compound  space group  case  theory  remark  result
BaRbPS$_{4}$ (011) surface  #62  -  ML-r2SCAN+rVV10  -  predicted gap at face 2.46 eV
TiY$_{2}$Na$_{3}$Se$_{6}$  #164  vacant titanium site  ML-r2SCAN with HSE06 band edges  further charges may be stable  transition level below conduction band (0/-1) 1.15 eV